# Predictions of a model fitted to DFT for real and hypothetical materials (not calculations)

Crystal & Symmetry & Case & Method & Defect formation energy E_form of a closely spaced antisite pair [eV] \\
\hline
Cs2KAs & F-43m & Cs–K antisite pair, charge: 0 & ML-r²SCAN+rVV10 & -0.03 \\
Ti2InC & P63/mmc & In and Ti on each other's sites, charge: 0 & ML-r2SCAN & 4.82 \\
Mg3In3Ir2 & P4mm & Ir–Mg antisite pair, charge: 0 & ML-r2SCAN & 1.77 \\
HoNbO3 & P2_1 & Ho–Nb antisite pair, charge: 0 & ML-r2SCAN & 4.25 \\